Learned estimates of DFT results for known or invented materials (not simulated directly):

With ML-HSE06, we obtain for CeWB4 in P4/n an estimated energy gap of 0.00 eV.
Calculations on LuB3O6 in Pca2_1, No. 29 with ML-HSE06 yield an estimated energy gap of 7.62 eV.
Calculations on C12H8IN3 in P-1, No. 2 with ML-HSE06 yield an estimated energy gap of 3.14 eV.
Calculations on HfBa6TeSe6S in P-1, No. 2 with ML-HSE06 yield an estimated energy gap of 2.30 eV.